MoAl₂Ta₂ThO₁₃ (P1̄, triclinic) | ML-HSE06 | predicted E_g (direct): 3.75 eV
In₂FeBiO₆ (R3, rhombohedral) | ML-r2SCAN+U | predicted E_g (direct): 2.20 eV
CuHVO4 (R-3) | ML-r2SCAN+U | predicted E_g (direct): 2.28 eV
C18H12CuIN6S2 (P-1) | ML-r2SCAN+rVV10 | predicted E_g (direct): 1.24 eV
MoScF₆ (Fm3̄m, cubic) | ML-r2SCAN+U | predicted E_g (direct): 4.05 eV
CsRbMn2Cl6 (P63/mmc) | ML-r2SCAN+U+rVV10 | predicted E_g (direct): 4.54 eV
GaICl (P1, triclinic) | ML-r2SCAN+rVV10 | predicted E_g (direct): 2.67 eV
SnGa₂BeAs₄ (C2/m, monoclinic) | ML-r2SCAN | predicted E_g (direct): 0.82 eV
Si₁₀H₁₁CdNO₈ (P4₁, tetragonal) | ML-HSE06 | predicted E_g (direct): 4.86 eV
Co(BF4)2 (C2/c) | ML-r2SCAN+U | predicted E_g (direct): 4.34 eV
Si₇H₁₁FeCl₅O₇ (P1̄, triclinic) | ML-HSE06 | predicted E_g (direct): 4.37 eV
Sr3Fe2SiO8 (Ama2) | ML-HSE06 | predicted E_g (direct): 3.78 eV
Rb₂IMgCl₆ (P1̄, triclinic) | ML-HSE06 | predicted E_g (direct): 2.32 eV
Ag₂YLu₄Rb₃O₁₀ (R3̄m, rhombohedral) | ML-r2SCANh | predicted E_g (direct): 4.05 eV
BiLaO₃ (C2/c, monoclinic) | ML-r2SCAN | predicted E_g (direct): 3.66 eV
RbTlMo2O8 (P-3m1) | ML-HSE06 | predicted E_g (direct): 4.95 eV
GeAs₂S₅ (P2₁/c, monoclinic) | ML-HSE06 | predicted E_g (direct): 2.84 eV
Sc2PtSe4 (P21/c) | ML-r2SCAN+rVV10 | predicted E_g (direct): 0.91 eV
Cu₂MgRb₆Br₁₀ (Fm3̄m, cubic) | ML-r2SCAN+rVV10 | predicted E_g (direct): 2.40 eV
LaPS4 (P-1) | ML-r2SCAN+rVV10 | predicted E_g (direct): 2.59 eV
Ti₂Mn₂BiCa₃O₁₂ (P1̄, triclinic) | ML-HSE06 | predicted E_g (direct): 1.42 eV
Pr4N2Se3 (C2/c) | ML-HSE06 (remark: 4f levels left out) | predicted E_g (direct): 2.32 eV
CuCs₃O₃ (P1̄, triclinic) | ML-r2SCAN | predicted E_g (direct): 1.20 eV
TbNaO₂ (R3̄m, rhombohedral) | ML-HSE06 (remark: 4f levels left out) | predicted E_g (direct): 5.94 eV